Rough figures, taken from calculations and perturbed at random

We ran approximate HSE06 on Hf-site Sn paired with Hf-site In in monoclinic hafnium(IV) oxide (P21/c) and found that its binding energy (positive if they attract) (In_Hf(-1) + Sn_Hf(-2) → In_Hf–Sn_Hf(-3)) is -0.54 eV.
We ran approximate r2SCAN on H migration by the interstitial mechanism in HfZrO4 (Pc) (ordered ferroelectric, charge -1) and found that its migration barrier (along [0 0 1]) is 1.19 eV.
We ran approximate HSE06 on a native N interstitial paired with N-site S in aluminium nitride and found that its transition level above valence band (+1/0) is 1.18 eV.
When Sn hopping between interstitial positions in 4H-carborundum (neutral charge state) is calculated with approximate HSE06 (remark: r2SCAN's barrier changed by +0.55 eV from the smaller supercell to the larger, so it may not be converged in the cell's size), the migration barrier (within the (0 0 1) plane) is 3.04 eV.
We ran approximate HSE06 on Zr-site Ti paired with Zr-site Ga in monoclinic zirconium(IV) oxide (P21/c) and found that its binding energy (positive if they attract) (Ga_Zr(-1) + Ti_Zr(-1) → Ga_Zr–Ti_Zr(-2)) is -0.44 eV.
When Si-site Sn paired with O-site S in quartz (silicon(IV) oxide) (P3221) is calculated with approximate HSE06, the binding energy (positive if they attract) (between neutral defects) is 1.31 eV.
When O-site N paired with Al-site Ga in α-aluminum(III) oxide (R-3c) is calculated with approximate HSE06, the transition level above valence band (+2/+1) is 1.38 eV.
We ran approximate HSE06 on B on C's site next to Si on C's site in C (Fd-3m) and found that its binding energy (positive if they attract) (B_C(-1) + Si_C(0) + h⁺ → B_C–Si_C(0)) is 0.43 eV.
When N-site F paired with Ga-site C in gallium mononitride is calculated with approximate HSE06, the binding energy (positive if they attract) (between neutral defects) is 2.23 eV.
We ran approximate HSE06 on B-site Si paired with N-site S in boron nitride (F-43m) and found that its binding energy (positive if they attract) (S_N(+1) + Si_B(-1) → S_N–Si_B(0)) is 0.17 eV.
We ran approximate HSE06 on O-site F in cubic scandium sesquioxide and found that its transition level below conduction band (+1/0) is 0.05 eV.
When interstitial H next to interstitial O in hexagonal La2O3 (P-3m1) is calculated with approximate HSE06, the binding energy (positive if they attract) (H_i(+1) + O_i(0) → H_i–O_i(+1)) is 0.53 eV.
When a native O interstitial paired with Zn-site Al in indium gallium zinc oxide (P2/m) (compositionally ordered alloy) is calculated with approximate HSE06, the transition level below conduction band (+1/-1) is 0.82 eV.
When an oxygen divacancy in magnesium monoxide is calculated with approximate HSE06, the binding energy (positive if they attract) (between neutral defects) is 0.68 eV.